## triclinic CsPBrF3 [P-1]
ML-DFT (r2SCAN) results
average electron effective mass: 3.4 m₀

## monoclinic C3H6N6O [P21/c]
ML-DFT (r2SCAN) results
average electron effective mass: 7.3 m₀